Rough figures, taken from calculations and perturbed at random

With approximate HSE06, we obtain for the H_i-O_i pair in HfO2 (space group Pca21) a binding energy (positive if they attract) (between neutral defects) of 2.74 eV.
With approximate HSE06, we obtain for a nearest-neighbor pair of titanium replacing a silicon atom and germanium substituting for silicon in 4H-SiC (space group P63mc) a binding energy for E_F pinned at the valence band's top of 0.06 eV.
With approximate HSE06, we obtain for Mg on Si's site next to Sn on Si's site in α-quartz SiO2 a binding energy with the Fermi level at mid-gap of -0.25 eV.
Calculations on Si on Ga's site next to interstitial H in beta-Ga2O3 (space group C2/m) with approximate HSE06 yield a neutral complex dissociation energy of 0.13 eV.
With approximate HSE06, we obtain for substitutional C on the O sublattice next to La in place of one Al atom in α-Al2O3 (remark: C_O–La_Al(-2) has rearranged away from the named sites) a E(-1/-2) − E_VBM of 5.11 eV.